Estimates, from a fitted model

For each compound: ML-estimated electron affinity [eV]; ML-estimated bulk modulus [GPa]; ML-estimated formation enthalpy [eV per atom]; ML-estimated relative permittivity
Y<sub>2</sub>GeSe<sub>5</sub> 4.24 55 -1.45 15.7
CsMn (Pm-3m, #221) 1.92 10.5 0.15 9.5
SnCl<sub>4</sub> 4.05 8.1 -1.07 4.53
Be<sub>3</sub>P<sub>2</sub> 3.28 98 -0.49 11.1
Sr<sub>3</sub>Sn<sub>2</sub>S<sub>5</sub> 2.46 45.7 -1.61 21.7
Cd<sub>3</sub>Ag<sub>2</sub>Se<sub>4</sub> 4.59 48.4 -0.49 11.2
BaAg<sub>2</sub>SiS<sub>4</sub> 3.51 49.6 -1.06 11.1
Mg<sub>0.88</sub>Sn<sub>1.12</sub>N<sub>2</sub> 3.92 143 -0.47 13.2
Zn<sub>0.3</sub>Ni<sub>0.7</sub>O (P6<sub>3</sub>mc, #186) 2.66 180 -1.40 11.7
HgSr<sub>2</sub>Ga(CN<sub>2</sub>)<sub>4</sub> 2.19 53 -0.39 9.8
CaCu<sub>2</sub>SnS<sub>4</sub> 3.82 57 -0.90 10.2
K5Re3O13 1.99 22.4 -1.98 6.4
ordered Zn<sub>0.5</sub>Cd<sub>0.5</sub>C<sub>2</sub>O<sub>2</sub>N<sub>2</sub> (I-4, #82) 2.43 28.1 -0.59 5.5
SrBe<sub>2</sub>As<sub>2</sub> 2.25 69 -0.74 13.6
Rb<sub>2</sub>AgP 1.52 20.6 -0.38 11.8
Zn<sub>0.88</sub>Mg<sub>0.12</sub>O 4.38 137 -1.95 7.9